Rough figures, taken from calculations and perturbed at random

Task: estimate the approximate DFT-HSE06 result for a Nb substitutional on Hf (Nb_Hf) in baddeleyite-type HfO2.
Answer: (0/+1) level relative to the valence band maximum 4.48 eV

Q: What does approximate DFT-HSE06 give for Y on Al's site next to interstitial H in alpha-Al2O3 (R-3c)?
A: The (−1/+1) level relative to the valence band maximum is 5.42 eV.